Estimates from a network trained on simulations for possibly hypothetical materials.

formula; symmetry; theory; remark; result
layered boron nitride-structured boron nitride (0001) with a nickel (111) overlayer; -; ML-r2SCAN+rVV10 with HSE06 band edges; -; n-SBH 3.14 eV
RuSn (112̄1); P6̄m2, no. 187; ML-r2SCAN; -; E_vac − EF 4.50 eV
Nb₃Pt on a silicon (111) substrate; -; ML-r2SCAN with HSE06 band edges; this method failed a lab check; n-SBH 0.42 eV
Fm3̄m sodium bromide (110) on a Fm3̄m tin telluride (100) substrate; -; ML-r2SCAN+rVV10; this method failed a lab check; work of separation 0.33 J m⁻²